Estimates for ideal, clean interfaces

Formula, Theory, Remark, Result
Re-terminated ReB2(0001) covered by Pb(001), ML-predicted r²SCAN+rVV10, "this method has passed no lab check, and failed one on pairs that react", work of interfacial separation per unit area 2.41 J m⁻²
film of LaCuO3(11-20) on YPo(100), ML-predicted r²SCAN+rVV10, -, interface separation energy 3.77 J m⁻²
film of hexagonal C(0001) on TiSi2(010) [Cmcm], ML-predicted r²SCAN+rVV10, -, interface separation energy 0.82 J m⁻²
film of FePt(101) on cubic GaN(110), ML-predicted r²SCAN+rVV10, this method failed a lab check: work of separation, interface separation energy 2.26 J m⁻²
film of LaS(100) on InN(10-10), ML-predicted r²SCAN+rVV10, this method failed a lab check: work of separation, interface separation energy 1.66 J m⁻²
film of RbHoSe2(10-14) on MgBr2(0001), ML-predicted r²SCAN+rVV10, -, interface separation energy 0.2 J m⁻²
Ta-terminated Ta2N(0001) covered by Hf(0001), ML-predicted r²SCAN+rVV10, "this method has passed no lab check, and failed one on pairs that react", work of interfacial separation per unit area 4.97 J m⁻²
film of fcc Co(111) on TiH2(101), ML-predicted r²SCAN+rVV10, -, interface separation energy 3.46 J m⁻²
film of TiN(100) on NiAs(10-11), ML-predicted r²SCAN+rVV10, -, interface separation energy 1.89 J m⁻²
film of CdO(100) on HgCdTe2(100) [zincblende (110)], ML-predicted r²SCAN+rVV10, -, interface separation energy 0.53 J m⁻²
film of rhombohedral Ga2O3(01-12) on MnTiO3(01-12), ML-predicted r²SCAN+rVV10, -, interface separation energy 3.01 J m⁻²
film of Ag(100) on K(110), ML-predicted r²SCAN+rVV10, -, interface separation energy 0.9 J m⁻²
film of NbGe2(0001) on YGe(010), ML-predicted r²SCAN+rVV10, -, interface separation energy 2.78 J m⁻²
film of TiAl(110) on Fe3O4(100), ML-predicted r²SCAN+rVV10, -, interface separation energy 3.39 J m⁻²
Pm-3m PrCd(100) on P63/mmc Ti2AlC(0001), ML-predicted r²SCAN+rVV10, -, interface separation energy 2.72 J m⁻²
film of ZrCl2(0001) on 4H SiC(0001)B, ML-predicted r²SCAN+rVV10, -, interface separation energy 0.33 J m⁻²
film of Cr2AlC(0001) on AlF3(10-14), ML-predicted r²SCAN+rVV10, this method failed a lab check: work of separation, interface separation energy 0.96 J m⁻²
film of SiTe2(10-10) on YF3(101), ML-predicted r²SCAN+rVV10, this method failed a lab check: work of separation, interface separation energy 0.21 J m⁻²
Pmmn Cu3Al(100) on I4/mmm Ca4As2O(101), ML-predicted r²SCAN+rVV10, this method failed a lab check: work of separation, interface separation energy 1.34 J m⁻²
film of Ag3Sn(100) on Fe3O4(111), ML-predicted r²SCAN+rVV10, -, interface separation energy 1.96 J m⁻²
film of NaBr(100) on ZnCr2O4(100), ML-predicted r²SCAN+rVV10, -, interface separation energy 0.84 J m⁻²
film of Pd3Sn(111) on tetragonal YSi2(103), ML-predicted r²SCAN+rVV10, -, interface separation energy 2.48 J m⁻²
film of TaIr3(100) on Bi2TeO6(010), ML-predicted r²SCAN+rVV10, this method failed a lab check: work of separation, interface separation energy 3.66 J m⁻²
I-43d Th3P4(110) on Fm-3m KCl(110), ML-predicted r²SCAN+rVV10, -, interface separation energy 0.54 J m⁻²
film of InN(0001)A on cubic GaN(111)A, ML-predicted r²SCAN+rVV10, -, interface separation energy 2.4 J m⁻²
film of PbZrO3(001) on orthorhombic BaTiO3(010), ML-predicted r²SCAN+rVV10, -, interface separation energy 1.28 J m⁻²
film of NiS(11-20) on Bi2O2Te(101), ML-predicted r²SCAN+rVV10, this method failed a lab check: work of separation, interface separation energy 0.58 J m⁻²
La(001) on KBr(110) (rock salt structure), ML-predicted r²SCAN+rVV10, this method failed a lab check: a work of adhesion's change between two substrates, work of interfacial separation per unit area 0.47 J m⁻²
film of Ir2Si(001) on LaCuO3(10-14), ML-predicted r²SCAN+rVV10, -, interface separation energy 3.04 J m⁻²
film of ScB2(10-11) on WS2(0001), ML-predicted r²SCAN+rVV10, this method failed a lab check: work of separation, interface separation energy 0.75 J m⁻²
film of As2Te3(100) on AgScSe2(0001), ML-predicted r²SCAN+rVV10, -, interface separation energy 0.55 J m⁻²
film of V5Si3(100) on Tl2PtCl6(100), ML-predicted r²SCAN+rVV10, this method failed a lab check: work of separation, interface separation energy 1.27 J m⁻²